# Surrogate-model predictions for possibly hypothetical materials (not first-principles results)

* Fm-3m PbSe(100) on R-3c Al2O3(0001): ML-r2SCAN+rVV10 with HSE06 band edges valence band offset (film relative to the substrate) 3.06 eV
* (105)-oriented orthorhombic LiCa2S3 surface (Immm): ML-RPBE γ_surf 0.28 J/m2
* (100)-oriented orthorhombic Sc2Al3C surface (Pmma): ML-r²SCAN WF 3.93 eV
* Ag (elemental silver), (311) facet: ML-GGA-PBEsol WF 4.31 eV
* triclinic GaSi2AgPtS5 (P-1): ML-r²SCAN (remark: without LO-TO splitting) maximum zone-center phonon frequency (no LO-TO splitting) 588 cm-1
* KNb0.75Sb0.25O3/PbHf0.5Sn0.5O3 on SrTiO3(001): an ML model of a dielectric-dependent hybrid+SOC (remark: this method failed a lab check) conduction band offset (second layer relative to the first layer) 0.89 eV
* tetragonal PdInNbO6 (P42nm), at 300 K: ML-r²SCAN isotopically pure lattice thermal conductivity 12.5 W m⁻¹ K⁻¹
* monolayer WSSe (S side down) in contact with TaN (110): ML-r2SCAN+rVV10 work of separation without relaxation 1.47 J/m2